Machine-learning estimates, not calculations

[ML-r2SCAN+rVV10] V(110)–VC(110) interface (remark: this method has passed no lab check, and failed one on pairs that react): interface separation energy = 6.19 J m⁻²
[ML-r2SCAN+rVV10] hexagonal Pd₂Si(112̄1) on top of tetragonal TiGa₃(101): work of separation per unit area = 2.95 J m⁻²
[ML-r2SCAN+rVV10] trigonal Ge₂As₂Te₅(0001) on top of SiO₂(001) (I4̄2d): work of separation per unit area = 0.43 J m⁻²
[ML-r2SCAN+rVV10] Pm-3m MgAu(110) on Fm-3m LiBr(100) (remark: this method failed a lab check: work of separation): work of separation per unit area = 0.36 J m⁻²
[ML-r2SCAN+rVV10] cubic HfIr₃(111) on top of hexagonal Ti(101̄1): work of separation per unit area = 5.51 J m⁻²
[ML-r2SCAN+rVV10] hexagonal SrCuAs(101̄0) on top of cubic ZnRh₂O₄(100): work of separation per unit area = 2.24 J m⁻²
[ML-r2SCAN+rVV10] orthorhombic Pd₃Te₂(021) on top of cubic Si(111) (remark: this method failed a lab check: work of separation): work of separation per unit area = 2.53 J m⁻²
[ML-r2SCAN+rVV10] P63/mcm Sc5Ge3(10-10) on Pnma CsPbBr3(010) (remark: this method failed a lab check: work of separation): work of separation per unit area = 1.39 J m⁻²
[ML-r2SCAN+rVV10] orthorhombic Cr₃C(001) on top of rhombohedral Pt₂Te₃(0001): work of separation per unit area = 2.32 J m⁻²
[ML-r2SCAN+rVV10] P4/mmm FePt(101) on Fd-3m ZrMo2(100): work of separation per unit area = 3.82 J m⁻²
[ML-r2SCAN+rVV10] P-4m2 AlGaAs2(100) [zincblende (110)] on Fm-3m Ba2MgWO6(111): work of separation per unit area = 1.08 J m⁻²
[ML-r2SCAN+rVV10] Pm-3m ThRh3(100) on P-4m2 Si3Ge(110) [diamond structure (100)] (remark: this method failed a lab check: work of separation): work of separation per unit area = 4.87 J m⁻²
[ML-r2SCAN+rVV10] cubic YbHg(110) on top of cubic Pd(111): work of separation per unit area = 3.5 J m⁻²
[ML-r2SCAN+rVV10] tetragonal Ti₅Se₄(100) on top of hexagonal Zr(101̄1): work of separation per unit area = 1.96 J m⁻²
[ML-r2SCAN+rVV10] Pm-3n V3Ge(111) on Pm-3n V3Sb(111): work of separation per unit area = 5.14 J m⁻²
[ML-r2SCAN+rVV10] Fm-3m HfB12(111) on P-6m2 InSe(0001) (remark: this method failed a lab check: work of separation): work of separation per unit area = 0.4 J m⁻²